Q: What does ML-r2SCAN give for the (311) AlOsCoMn surface (F-43m)?
A: The work function is 4.31 eV.